Surrogate-model predictions

A defect pair of indium at the zirconium position and yttrium at the hafnium position in HZO (space group #7) (an ordered alloy) was studied in surrogate HSE06 hybrid DFT (remark: shallow levels aren't counted), where its (0/2-) transition level above the valence band equals 1.09 eV. Within estimated HSE06 hybrid DFT, a defect pair of lanthanum at the cadmium position and chromium in an interstitial position in zincblende cadmium telluride (remark: shallow levels aren't counted) is found to have a (3+/2+) triple donor level above the valence band of 0.06 eV. A defect pair of tantalum at the germanium position and chromium in an interstitial position in α-quartz germanium oxide was studied in ML-predicted HSE06 hybrid DFT (remark: shallow levels aren't counted), where its (0/-) acceptor level above the valence band equals 5.45 eV. A defect pair of aluminum at the silicon position and zinc at the hafnium position in hafnium orthosilicate (space group #141) was studied in estimated HSE06 hybrid DFT (remark: shallow levels aren't counted), where its (2-/3-) triple acceptor level above the valence band equals 1.94 eV. Within estimated HSE06 hybrid DFT, Fe on Al's site next to interstitial H in wurtzite AlN (space group P63mc) (remark: shallow levels aren't counted) is found to have a (0/-) acceptor level above the valence band of 4.17 eV. A defect pair of calcium at the beryllium position and iron at the beryllium position in wurtzite beryllia (space group #186) was studied in ML-HSE06 hybrid DFT (remark: shallow levels aren't counted), where its (2-/4-) transition level above the valence band equals 9.55 eV. Within surrogate HSE06 hybrid DFT, a defect pair of boron at the gallium position and boron at the gallium position in alpha-gallium(III) nitride (remark: shallow levels aren't counted) is found to have a (+/0) donor level above the valence band of 0.6 eV. A defect pair of rhenium at the zinc position and a vacancy on the selenium sublattice in zincblende zinc(II) selenide (space group #216) was studied in ML-estimated HSE06 hybrid DFT (remark: shallow levels aren't counted), where its (3+/2+) triple donor level above the valence band equals 0.54 eV. A defect pair of beryllium at the aluminum position and vanadium in an interstitial position in α-aluminium oxide (space group #167) was studied in ML-estimated HSE06 hybrid DFT (remark: shallow levels aren't counted), where its (+/0) donor level above the valence band equals 4.74 eV. Within estimated HSE06 hybrid DFT, Ag on Zr's site next to Sr on Zr's site in monoclinic ZrO2 (space group P21/c) (remark: shallow levels aren't counted) is found to have a (2-/3-) triple acceptor level above the valence band of 1.66 eV. A vacancy of In next to interstitial Ni in bixbyite In2O3 (space group Ia-3) was studied in ML-predicted HSE06 hybrid DFT (remark: shallow levels aren't counted), where its (+/-) transition level above the valence band equals 1.19 eV. A defect pair of fluorine at the oxygen position and copper in an interstitial position in quartz (silicon dioxide) (space group #154) was studied in surrogate HSE06 hybrid DFT (remark: shallow levels aren't counted), where its (0/2-) transition level above the valence band equals 7.12 eV. Within surrogate HSE06 hybrid DFT, a defect pair of gallium at the zinc position and indium at the zinc position in cubic zinc telluride (remark: shallow levels aren't counted) is found to have a (2+/0) transition level above the valence band of 1.76 eV. A defect pair of calcium at the lanthanum position and hafnium at the lanthanum position in rhombohedral lanthanum aluminum oxide was studied in ML-estimated HSE06 hybrid DFT (remark: shallow levels aren't counted), where its (+/0) donor level above the valence band equals 0.21 eV. A defect pair of boron at the molybdenum position and copper in an interstitial position in 2H-molybdenum(IV) sulfide (space group #194) was studied in estimated HSE06 hybrid DFT (remark: shallow levels aren't counted), where its (0/-) acceptor level above the valence band equals 0.16 eV. A defect pair of silver at the copper position and germanium at the copper position in cuprite dicopper oxide was studied in ML-estimated HSE06 hybrid DFT (remark: shallow levels aren't counted), where its (+/0) donor level above the valence band equals 1.54 eV. Within estimated HSE06 hybrid DFT, a defect pair of iron at the gallium position and strontium at the gallium position in zincblende gallium(III) arsenide (remark: shallow levels aren't counted) is found to have a (-/2-) double acceptor level above the valence band of 0.8 eV. Within surrogate HSE06 hybrid DFT, a defect pair of hafnium at the boron position and magnesium at the boron position in boron nitride (space group #216) (remark: shallow levels aren't counted) is found to have a (+/0) donor level above the valence band of 0.45 eV. A defect pair of a vacancy on the gallium sublattice and a vacancy on the gallium sublattice in IGZO (space group #10) (an ordered alloy) was studied in surrogate HSE06 hybrid DFT (remark: shallow levels aren't counted), where its (3-/5-) transition level above the valence band equals 2.66 eV. A defect pair of barium at the gallium position and a vacancy on the antimony sublattice in zincblende gallium antimonide was studied in ML-estimated HSE06 hybrid DFT (remark: shallow levels aren't counted), where its (0/2-) transition level above the valence band equals 0.6 eV. C on W's site next to interstitial Fe in 2H-WSe2 (space group P63/mmc) was studied in ML-HSE06 hybrid DFT (remark: shallow levels aren't counted), where its (0/-) acceptor level above the valence band equals 1.35 eV. A defect pair of lutetium at the hafnium position and tungsten at the hafnium position in o-hafnium dioxide (space group #29) was studied in ML-predicted HSE06 hybrid DFT (remark: shallow levels aren't counted), where its (2-/4-) transition level above the valence band equals 5.27 eV. Within surrogate HSE06 hybrid DFT, a defect pair of lithium at the indium position and a vacancy on the arsenic sublattice in CuAu-I ordered GaInAs₂ (space group #115) (an ordered alloy) (remark: shallow levels aren't counted) is found to have a (+/-) transition level above the valence band of 0.09 eV. S on N's site next to Y on Si's site in beta-Si3N4 (space group P63/m) was studied in ML-HSE06 hybrid DFT (remark: shallow levels aren't counted), where its (2+/+) double donor level above the valence band equals 0.01 eV. Pd on Si's site next to interstitial Fe in diamond cubic Si (space group Fd-3m) was studied in ML-predicted HSE06 hybrid DFT (remark: shallow levels aren't counted), where its (0/-) acceptor level above the valence band equals 0.95 eV. Ag on C's site next to interstitial Ni in 4H-SiC (space group P63mc) was studied in estimated HSE06 hybrid DFT (remark: shallow levels aren't counted), where its (2+/+) double donor level above the valence band equals 0.3 eV. A defect pair of carbon at the oxygen position and molybdenum at the zirconium position in zircon (ZrSiO₄) was studied in estimated HSE06 hybrid DFT (remark: shallow levels aren't counted), where its (2-/3-) triple acceptor level above the valence band equals 6.14 eV. Within ML-HSE06 hybrid DFT, a defect pair of indium at the zinc position and interstitial zinc in wurtzite zinc(II) oxide (space group #186) (remark: shallow levels aren't counted) is found to have a (3+/+) transition level above the valence band of 2.22 eV. A defect pair of hydrogen in an interstitial position and nitrogen in an interstitial position in bixbyite scandium(III) oxide was studied in ML-predicted HSE06 hybrid DFT (remark: shallow levels aren't counted), where its (0/-) acceptor level above the valence band equals 3.79 eV. A defect pair of arsenic at the lanthanum position and zinc at the lanthanum position in A-lanthanum(III) oxide was studied in estimated HSE06 hybrid DFT (remark: shallow levels aren't counted), where its (5-/7-) transition level above the valence band equals 5.31 eV. A defect pair of barium at the gallium position and nitrogen in an interstitial position in cubic gallium(III) phosphide was studied in ML-HSE06 hybrid DFT (remark: shallow levels aren't counted), where its (0/-) acceptor level above the valence band equals 1.1 eV. Within surrogate HSE06 hybrid DFT, a defect pair of nitrogen at the oxygen position and nickel in an interstitial position in antiferrodistortive strontium titanium oxide (remark: shallow levels aren't counted) is found to have a (8+/7+) transition level above the valence band of 0.33 eV.